Within ML-r2SCAN+rVV10, KCaVS4 (P21/m, No. 11) is found to have an electron effective mass of 2.1 m_e.

Within ML-RPBE, the (113) facet of Al13Ga2 (P-1, No. 2) is found to have a N adsorption energy (RPBE) of -1.0 eV.

The (011) facet of C8H14N2O9Ca (C2/c, No. 15) (from the bulk band edges) was studied in ML-HSE06, where its valence band maximum below the vacuum level equals 7.3 eV.

Mg at the Cu position in CuCrSeTe (I212121, No. 24) (in the growth limit that most favours this defect) was studied in ML-r2SCAN with HSE06 band edges (remark: further charges may be stable), where its formation energy ΔEf with the Fermi level at the center of the bandgap equals 0.7 eV.

Within ML-r²SCAN, La13Mg6Rh6S4 (Cmme, No. 67) is found to have a Drude plasma frequency of 1.7 eV.

Within ML-r2SCAN with HSE06 band edges, Ti at the Ta position in GaTaO4 (P2/c, No. 13) (in the growth limit that most favours this defect) (remark: further charges may be stable) is found to have a formation energy ΔEf with the Fermi level at the center of the bandgap of 0.3 eV.

Sn13H12F3P5 (P-1, No. 2) was studied in ML-r2SCAN+rVV10, where its mh equals 1.0 m_e.

CdGa2Cl8 (P-1) was studied in ML-HSE06, where its predicted band gap equals 5.1 eV.

Within ML-HSE06, Y2NiPdP2 (P-6m2, No. 187) is found to have a predicted band gap of 0.0 eV.

Within ML-r2SCAN+rVV10, TlCa3InTe4 (P3m1) (at 300 K) is found to have a κL (isotopically pure) of 1.2 W/m·K.

CdZnTeSe (Cc, No. 9) was studied in ML-r2SCAN+rVV10, where its electron effective mass equals 0.11 m_e.

the a-SiO2/a-HfO2 heterostructure with a ternary oxide interlayer of 50 cation% Mg and 50 cation% Li was studied in ML-r²SCAN (remark: a learned potential made the glass; this method failed a lab check; the HfO2 is largely crystalline), where its Vth shift equals -0.65 V.

Within ML-r²SCAN, an isolated Al impurity in bcc Mo is found to have a ΔH_sol (elemental solute reference) of -0.7 eV.

Within ML-r2SCAN+U, BeVInF8 (R-3, No. 148) (remark: without LO-TO splitting) is found to have a highest-frequency Γ mode without LO–TO splitting of 790 cm-1.

Within ML-RPBE, the (112) facet of Ca2CoIrSi2 (P-4m2, No. 115) is found to have a Cl adsorption energy (RPBE) of -2.2 eV.

The (100) facet of Ba6La6Ru3Au3N8 (P1, No. 1) was studied in ML-RPBE, where its N adsorption energy (RPBE) equals -0.2 eV.

Sb3Ru/ZrO2 was studied in ML-r²SCAN (remark: a learned potential made the glass), where its work of separation W_sep without relaxation equals 0.2 J m-2.

Within ML-r2SCAN+rVV10, Ca3GeCl8 (R-3m, No. 166) is found to have a predicted band gap of 3.9 eV.

BaO2(001) [I4/mmm] deposited on Ag5SbS4(010) [Cmc21] was studied in ML-r2SCAN+rVV10 with HSE06 band edges, where its ΔEv (film relative to the substrate) equals 0.3 eV.

CuZn(110)/MoSi2(110) was studied in ML-r2SCAN+rVV10 (remark: this method failed a lab check), where its interfacial cleavage energy equals 3.0 J m-2.

ScRh2Te (Fm-3m) was studied in ML-r²SCAN, where its Drude plasma frequency equals 4.0 eV.

Within ML-r²SCAN, an isolated Y impurity in face-centered tetragonal In is found to have a ΔH_sol (elemental solute reference) of -1.5 eV.

Within ML-r2SCAN+rVV10, C19H14I2O3 (P21, No. 4) is found to have a predicted band gap of 2.8 eV.

copper in titanium at 900 K was studied in ML-r²SCAN, where its grain boundary segregation free energy equals -0.4 eV.